# Machine-learning estimates for materials that may not exist

Crystal & Symmetry & Case & Theory & Remark & Result \\
\hline
P6_3/mmc CuScO2(11-20)/Fd-3m Ca2Ta2O7(100) stack & - & - & ML-r2SCAN+rVV10 & this method failed a lab check & work of separation 1.61 J m-2 \\
junction between BaSnO3 and LaScxIn1−xO3 (x = 0.5) grown on Ca0.5Pb0.5Hf0.25Sn0.75O3(001) & - & - & an ML model of a dielectric-dependent hybrid+SOC & this method failed a lab check & Ev(BaSnO3) - Ev(LaSc0.5In0.5O3) -0.70 eV \\
Rh2Ge on AlAs(001) & - & - & ML-r²SCAN & - & interfacial energy 0.68 J m-2 \\
junction between KTaO3 and SrZrO3 grown on PbZr0.75Ti0.25O3(001) & - & - & an ML model of a dielectric-dependent hybrid+SOC & this method failed a lab check & Ec(SrZrO3) - Ec(KTaO3) 1.85 eV \\
P2 Sn1 Zr5 & I4/mcm & - & ML-r²SCAN & - & plasma frequency 2.42 eV \\
Ir1 Nb1 Te4 & Pmn2_1 & one niobium and one iridium atom with their lattice sites swapped, charge: 0 & ML-r²SCAN & - & energy cost of swapping two nearby atoms 1.03 eV \\
BiV2O5 & P21/c & - & ML-HSE & - & ε∞ 5.92 \\
ML MoSi2N4 supported on Ag(100) & - & - & ML-r2SCAN+rVV10 & - & unrelaxed separation energy per unit area 0.43 J m-2 \\
YF3(010) with an In(101) overlayer & - & - & ML-r2SCAN+rVV10 & this method failed a lab check & work of separation 0.27 J m-2 \\
Pb4 Te3 V1(100) slab & I4/mmm & - & ML-r²SCAN & - & r²SCAN adsorption energy of NH2 0.30 eV \\
amorphous Hf69Sb13N9Lu9 oxide & - & - & ML-r2SCAN+rVV10 & a learned potential made the glass & elastic modulus 135 GPa \\
AlGaN2(0001)/Ti2AlN interface & - & - & ML-r2SCAN with HSE06 band edges & this method failed a lab check & barrier height ΦBn 1.67 eV \\
Cd2(C4O4)(OH)2(110) slab & Pbca & - & ML-r2SCAN+rVV10 & - & ionization potential 6.43 eV \\
Li4 Mn1 Na1(10-12) slab & P6/mmm & - & ML-r²SCAN & - & electron work function 2.88 eV \\
Al2 Cu1 Y1 & R-3m & - & ML-r²SCAN & - & ΔEf -0.49 eV/atom \\
ML BiOCl supported on ZrTe2 & - & - & ML-r2SCAN+rVV10 & - & unrelaxed separation energy per unit area 0.21 J m-2 \\